| formula | space group | functional | largest atomic moment [μB] |
|---|---|---|---|
| AgO8Rb3Ru2 | P-3m1 | ML-r2SCAN | 0.82 |